Surrogate-model predictions for real and hypothetical materials:

ML-r2SCAN meta-GGA predicts that tetragonal AlCuSi [I4mm] has a Poisson coefficient of 0.353.
ML-DD-RSH-CAM gives interstitial Ag (Ag_i) in monoclinic AgBaNbS4 [P21/m] (remark: further charges may be stable) a donor ionization energy (+/0) of 0.74 eV.
ML-r2SCAN meta-GGA gives monoclinic BaMg2 [C2/m] a cohesive energy of the solid of 1.85 eV/atom.
ML-r2SCAN+U gives Mn3O2F4 [P-1] a VB1–VB2 splitting in the spin channel of the VBM of 0.148 eV.